Formula & Method & W$_{ad}$ (unrelaxed) [J/m²] \\
\hline
ML tin selenide/molybdenum (111) interface & ML-r2SCAN+rVV10 & 3.84 \\
ML molybdenum ditelluride/aluminum (110) interface & ML-r2SCAN+rVV10 & 0.58 \\
ML platinum diselenide/nickel (111) interface & ML-r2SCAN+rVV10 & 1.63 \\
ML WSi$_{2}$N$_{4}$/tantalum (111) interface & ML-r2SCAN+rVV10 & 0.53 \\
ML tin selenide/palladium (100) interface & ML-r2SCAN+rVV10 & 2.52 \\
ML molybdenum ditelluride/thallium (0001) interface & ML-r2SCAN+rVV10 & 0.48 \\
ML platinum diselenide/iridium oxide (110) interface & ML-r2SCAN+rVV10 & 0.77 \\
ML tin monoxide/magnesium (10-10) interface & ML-r2SCAN+rVV10 & 0.37 \\
ML WSi$_{2}$N$_{4}$/iridium oxide (110) interface & ML-r2SCAN+rVV10 & 0.55 \\
ML MoSSe (S side down)/arsenic (0001) interface & ML-r2SCAN+rVV10 & 0.28 \\
ML antimony telluride/tin (100) interface & ML-r2SCAN+rVV10 & 0.44 \\
ML bismuth oxychloride/indium (001) interface & ML-r2SCAN+rVV10 & 0.27 \\